# Estimates from a network trained on simulations for real and hypothetical materials (not first-principles results)

When Sr2AlSiBO7 [P-1] is calculated with ML-r²SCAN, the static ε_r is 8.2. We ran ML-r²SCAN+rVV10 on Zn0.57Ge0.31Te0.12O1.43 glass (remark: a learned potential made the glass) and found that its energy of formation from the elements is -1.64 eV atom⁻¹. When N on Se's site in Nb2Pd3Se8 [Pbam] (in the growth that favours it most) is calculated with ML-r²SCAN with HSE06 band edges (remark: further charges may be stable), the formation energy with the Fermi level at midgap is 2.69 eV. We ran ML-r²SCAN on ordered LiSn0.5Ge0.5O3 [Pnn2, orthorhombic] (for T = 300 K) and found that its lattice thermal conductivity κ_pure of isotopically pure material is 2.98 W/m·K. When La2O7Si2 [P1, triclinic] is calculated with ML-r²SCAN0, the predicted energy gap is 7.50 eV. When a film of hexagonal BaAg5(0001) on tetragonal Cu2CdSiTe4(103) is calculated with ML-r²SCAN+rVV10 with HSE06 band edges (remark: this method failed a lab check), the n-type Schottky barrier height is 0.60 eV. We ran ML-r²SCAN on the ordered Si0.75Ge0.25O2 (10-2) surface [P-1, triclinic] (from the bulk band edges) and found that its ionisation energy is 8.49 eV. When Mg3Ti [Pmmn, orthorhombic] is calculated with ML-r²SCAN, the free-carrier plasma frequency is 2.67 eV.